Estimates for ideal, clean interfaces

When a film of R3m InSe(0001) on Fm-3m Na2O(110) is calculated with ML-estimated r2SCAN+rVV10, the W_sep is 0.28 J/m². We ran ML-estimated r2SCAN+rVV10 on a film of Pm-3n Nb3Ge(110) on P63mc CdSe(11-20) (remark: this method failed a lab check: work of separation) and found that its W_sep is 2.02 J/m². We ran ML-estimated r2SCAN+rVV10 on P42/nmc ZrO2(001) on I-42d SiO2(001) and found that its W_sep is 2.89 J/m². When a film of P63/mmc Tc(10-10) on I41md NbP(001) is calculated with ML-estimated r2SCAN+rVV10, the W_sep is 4.71 J/m². When a film of Fm-3m Pd(100) on Pna21 ZnCl2(100) is calculated with ML-estimated r2SCAN+rVV10 (remark: this method failed a lab check: work of separation), the W_sep is 1.11 J/m². When a film of I4/mcm CuAl2(110) on P-4m2 AlGaAs2(001) [zincblende (100)] is calculated with ML-estimated r2SCAN+rVV10 (remark: this method failed a lab check: work of separation), the W_sep is 1.27 J/m². We ran ML-estimated r2SCAN+rVV10 on a film of C2/c BiVO4(010) on P21/m HfSe3(001) and found that its W_sep is 0.29 J/m². We ran ML-estimated r2SCAN+rVV10 on a film of R-3m Ti8C5(0001) on P63/mmc Nb4AlC3(0001) and found that its W_sep is 5.52 J/m². When P63/mmc Ru(0001) on R-3m Pt2Te3(0001) is calculated with ML-estimated r2SCAN+rVV10, the W_sep is 1.97 J/m². We ran ML-estimated r2SCAN+rVV10 on P-6m2 MoP(10-10) on Fd-3m YPt2(111) and found that its W_sep is 3.13 J/m². When a film of Fddd Ag2SO4(001) on F-43m ZnSe(110) is calculated with ML-estimated r2SCAN+rVV10, the W_sep is 0.6 J/m². When Au(001) on PdSi(111) (MnP structure) is calculated with ML-estimated r2SCAN+rVV10 (remark: this method has passed no lab check, and failed one on pairs that react), the W_sep is 2.41 J/m². When Ce(111) deposited on IrO2(101) is calculated with ML-estimated r2SCAN+rVV10 (remark: this method has passed no lab check, and failed one on pairs that react), the W_sep is 5.58 J/m². We ran ML-estimated r2SCAN+rVV10 on a film of Fm-3m Cu(110) on P4/nmm InBi(102) and found that its W_sep is 1.69 J/m². We ran ML-estimated r2SCAN+rVV10 on Pbcn Mo2C(101) on P42/mnm Ti2N(110) and found that its W_sep is 6.05 J/m². We ran ML-estimated r2SCAN+rVV10 on a film of P63/mmc V2AlC(0001) on Cmcm Gd3NbO7(100) (remark: this method failed a lab check: work of separation) and found that its W_sep is 1.97 J/m². When Fm-3m La(110) on R-3m HgIn(11-20) is calculated with ML-estimated r2SCAN+rVV10, the W_sep is 2.42 J/m². When Fdd2 Ag2O3(010) on I41/a CaMoO4(001) is calculated with ML-estimated r2SCAN+rVV10, the W_sep is 1.07 J/m². When Pm-3m VRh3(111) on Fm-3m Ni(100) is calculated with ML-estimated r2SCAN+rVV10, the W_sep is 4.6 J/m². When a film of P42/nmc ZrO2(101) on I4/mcm RbN3(100) is calculated with ML-estimated r2SCAN+rVV10, the W_sep is 0.73 J/m². We ran ML-estimated r2SCAN+rVV10 on a film of P63/mmc Cr2AlC(0001) on Fm-3m Th(100) and found that its W_sep is 3.39 J/m². We ran ML-estimated r2SCAN+rVV10 on a film of Pnma GeS(001) on R-3m RbLuSe2(0001) and found that its W_sep is 0.34 J/m². We ran ML-estimated r2SCAN+rVV10 on a film of Fd-3m LaPt2(110) on P-3m1 Rb2PtC2(10-10) (remark: this method failed a lab check: work of separation) and found that its W_sep is 0.79 J/m². When Fm-3m Cu(100) on P-3m1 MgAl2C2(10-11) is calculated with ML-estimated r2SCAN+rVV10 (remark: this method failed a lab check: work of separation), the W_sep is 2.01 J/m². When La(111) on K-ended KMgF3(001) (cubic perovskite structure) is calculated with ML-estimated r2SCAN+rVV10 (remark: this method failed a lab check: a work of adhesion's change between two substrates), the W_sep is 0.52 J/m². When a film of Im-3m W(100) on Pca21 ZrO2(100) is calculated with ML-estimated r2SCAN+rVV10 (remark: this method failed a lab check: work of separation), the W_sep is 2.7 J/m². We ran ML-estimated r2SCAN+rVV10 on a film of Pm-3m YMg(110) on P-421c Pd4S(100) and found that its W_sep is 4.07 J/m². When a film of Fm-3m TbTe(100) on Fm-3m VN(100) is calculated with ML-estimated r2SCAN+rVV10, the W_sep is 1.07 J/m². When R3m InSe(0001) on R3c BaB2O4(11-20) is calculated with ML-estimated r2SCAN+rVV10, the W_sep is 0.29 J/m². We ran ML-estimated r2SCAN+rVV10 on Zr(0001) deposited on rock salt-structured TaN(001) (remark: this method has passed no lab check, and failed one on pairs that react) and found that its W_sep is 3.26 J/m². When a film of Pm-3m SrMg(110) on Fm-3m Ba2MgWO6(110) is calculated with ML-estimated r2SCAN+rVV10 (remark: this method failed a lab check: work of separation), the W_sep is 1.82 J/m². We ran ML-estimated r2SCAN+rVV10 on R-3 Pd20Te7(11-20) on Im-3m W(111) and found that its W_sep is 3.97 J/m².